| Crystal | Symmetry | Case | Method | Remark | Result |
|---|---|---|---|---|---|
| amorphous titanium tantalum oxide (Ta/(Ti+Ta) = 0.13) | - | - | ML-r2SCAN meta-GGA | a learned potential made the glass | static dielectric constant 30.2 |
| Cu2Ni6Mo3W | P63/mmc, no. 194 | - | ML-r2SCAN meta-GGA | - | estimated electronic band gap 0.00 eV |
| Ag23InS8Br8 | C2, no. 5 | interstitial Zn atom (Zn(i)) | an ML model of the study of a defect (r²SCAN+rVV10, against HSE06's band edges) | further charges may be stable | defect formation energy at mid-gap under the most favorable growth conditions 1.57 eV |
| Na6TaVS8 | P-4m2 | - | ML-r2SCAN meta-GGA | without LO-TO splitting | top zone-centre optical mode 461 cm-1 |
| amorphous Sb25Ge29Te25Se21 | - | - | ML-r2SCAN meta-GGA | a learned potential made the glass | static dielectric constant 32.5 |
| AgGaTeS | Cc, no. 9 | Ni replacing Ga (Ni(Ga)) | an ML model of the study of a defect (r²SCAN+rVV10, against HSE06's band edges) | further charges may be stable | defect formation energy at mid-gap under the most favorable growth conditions 0.80 eV |
| β-(AlxGa1−x)2O3 (x = 0.25)/β-(AlxGa1−x)2O3 (x = 0.625) heterostructure, pseudomorphic on β-Al1.25In0.25Ga0.5O3(010) | - | - | an ML model of a dielectric-dependent hybrid with spin–orbit coupling | this method failed a lab check | conduction band offset ΔEc (positive if lower in β-Al0.5Ga1.5O3) 0.84 eV |
| BaSr4Au2O8 | I4/mmm, no. 139 | Li replacing Sr (Li(Sr)), defect formation energy minimized over growth conditions | ML-r²SCAN with HSE06 band edges | further charges may be stable | midgap formation energy 1.08 eV |
| Ni5Ge | P4/mmm, no. 123 | - | ML-r2SCAN meta-GGA | - | shear modulus μ 87 GPa |
| Tl3Na2S11 | C2/c, no. 15 | (11-1) facet, from the bulk band edges | ML-r²SCAN+rVV10 | - | IP 4.86 eV |
| RuSb4Te4 | P6/mmm, no. 191 | - | ML-r2SCAN meta-GGA | - | K0 41.6 GPa |
| a-BSiWOx (B:Si:W = 39:39:22) | - | - | ML-r²SCAN+rVV10 | a learned potential made the glass | formation energy relative to the pure elements -2.57 eV per atom |
| amorphous SiO2/HfO2 with an oxide layer of 75% Te and 25% Po | - | - | ML-r2SCAN meta-GGA | a learned potential made the glass; this method failed a lab check; the HfO2 is largely crystalline | threshold voltage shift -0.955 V |
| MgAu2In2 | Pmmn, no. 59 | neutral Mg vacancy defect (Vac(Mg)), in the magnesium-rich limit | ML-r2SCAN meta-GGA | - | ΔEf 1.45 eV |
| RhAs/H-terminated diamond(100) stack | - | - | ML-r2SCAN meta-GGA | - | interfacial energy 1.16 J/m2 |
| a-Ti–N–H (58 at.% Ti, 10 at.% N and 32 at.% H, density 1.175 g/cm³) | - | - | ML-r²SCAN+rVV10 | a learned potential made the glass | formation energy relative to the pure elements -0.54 eV per atom |
| CaAlAsO | P-1, no. 2 | - | ML-r2SCAN meta-GGA | - | K0 63 GPa |
| Ru2VZn | Fm-3m | (211) surface | ML-r2SCAN meta-GGA | - | vacuum work function 4.34 eV |
| a-In–Ge–Se (28 at.% In, 8 at.% Ge and 64 at.% Se) | - | - | ML-r²SCAN with HSE06's shift | a learned potential made the glass; this method failed a lab check | estimated Tauc gap 1.43 eV |
| rhombohedral TlSbTe2(01-12) on top of cubic InAs(111)A, fit 2 | - | - | ML-r²SCAN+rVV10 with HSE06 band edges | - | valence band offset ΔEv (positive if lower in InAs) 0.34 eV |
| NiMoO4 | I41/a | (101) surface, from the bulk band edges | ML-HSE06 hybrid DFT | - | IP 8.14 eV |
| Cu5ZnSi | P4/mmm, no. 123 | (103) facet | ML-r2SCAN meta-GGA | - | specific surface energy 1.42 J/m2 |
| Cs6Sc2SiTe14 | P2, no. 3 | - | ML-HSE06 hybrid DFT | - | high-frequency dielectric constant ε∞ 6.35 |
| Ti3O | C2/m | - | ML-r2SCAN meta-GGA | without LO-TO splitting | top zone-centre optical mode 507 cm-1 |
| SmPd2Ga2 | I4/mmm, no. 139 | (101) facet | ML-r2SCAN meta-GGA | - | vacuum work function 3.37 eV |
| Cu(111)/single-layer HfS2 junction | - | - | ML-r²SCAN+rVV10 | - | Wad (unrelaxed) 0.96 J/m2 |
| InSnSiN3 | Pca21, no. 29 | N antisite on the In site (N(In)), defect formation energy minimized over growth conditions | ML-r²SCAN with HSE06 band edges | further charges may be stable | midgap formation energy 5.33 eV |
| CsRb2GdF6 | C2/m, no. 12 | - | ML-HSE06 hybrid DFT | - | estimated electronic band gap 7.51 eV |
| NaTaxNb1−xO3 (x = 0.25)/AgTaO3 heterostructure, pseudomorphic on SrSnO3(001) | - | - | an ML model of a dielectric-dependent hybrid with spin–orbit coupling | this method failed a lab check | valence band offset ΔEv (positive if lower in AgTaO3) -0.39 eV |
| Fe2CuAu | P4mm, no. 99 | - | ML-r2SCAN meta-GGA | - | shear modulus μ 48.2 GPa |
| MgBeC | P63/mmc | (0001) surface | an ML model of the study of adsorption in HSE06+D4 (starting from r²SCAN's structures) | - | O adsorption energy (HSE06+D4) -0.85 eV |
| SbNb5W2 | I4/mmm, no. 139 | - | ML-r2SCAN meta-GGA | - | shear modulus μ 78 GPa |